Source of all values: a machine-learned model estimating the named method's output, not calculations or measurements. Some random noise has been added.

Question: For a layer of Mo(110) on a substrate of HfO2(100) (polar orthorhombic hafnia structure) with a sheet density of 1.3e15 S atoms per cm² sandwiched between them (remark: not checked against measurements), what is the film-substrate work of separation (including relaxation, with the impurity remaining on the surface where it is more stable) in estimated r2SCAN? Answer: 0.25 J/m2.
The estimated r2SCAN relaxed interfacial work of separation for the In(101)/tetragonal zirconia-type ZrO2(001) interface with 4.8e14 atoms/cm² of F (remark: not checked against measurements) is 1.2 J/m².
Applied to a film of Cu(001) on anti-anatase-type Mo2N(001) with 1.00 ML of B at the interface (remark: not checked against measurements), estimated r2SCAN gives the relaxed work of separation as 3.12 J/m2.
The table lists the estimated r2SCAN+rVV10 relaxed separation work for Zn(0001) in contact with V-ended A15-type V3Si(111) across an interface containing Zr at 0.43 monolayer coverage (remark: this method has passed no lab check, and failed one on pairs that react) as 2.83 J/m².
